| Crystal | Symmetry | Case | Functional | Remark | Result |
|---|---|---|---|---|---|
| single-layer ZrNCl contacted by VN(100) | - | - | ML-r²SCAN+rVV10 with HSE06 band edges | this method failed a lab check | Schottky barrier Φn 0.1 eV |
| ZnS₀.₂₅Se₀.₅₆₂₅Te₀.₁₈₇₅/ZnSe heterojunction grown on Ge(110) | - | - | ML-HSE06 with spin–orbit coupling | this method failed a lab check | ΔEc (ZnSe relative to ZnS₀.₂₅Se₀.₅₆₂₅Te₀.₁₈₇₅) 0.0 eV |
| GaSe₂ | P1 | antimony-on-selenium substitution, in the growth that favours it most | ML-r²SCAN+rVV10 with HSE06 band edges | further charges may be stable | ΔHf (EF = E_VBM + Eg/2) 1.1 eV |
| Pmmn CuTe(001) on Cmcm ZrSi(010) | - | - | ML-r²SCAN+rVV10 | this method failed a lab check | separation work 0.7 J m-2 |
| interface between MoCa and a-HfSiO₄ | - | - | ML-DFT (r2SCAN) | a learned potential made the glass | W_sep (unrelaxed) 2.4 J m-2 |
| Rh4Zn3Sn | R-3m | (01-15) surface | ML-DFT (r2SCAN) | - | workfunction 4.5 eV |
| orthorhombic InGaN₂(100) [wurtzite (11-20)] grown on cubic MgSe(100) | - | - | ML-r²SCAN+rVV10 with HSE06 band edges | - | ΔEv (InGaN₂ relative to MgSe) -0.2 eV |
| YScCu₂Te₄ | P-4m2 | copper on the scandium site | ML-r²SCAN+rVV10 with HSE06 band edges | further charges may be stable | acceptor ionization energy (0/−) 0.3 eV |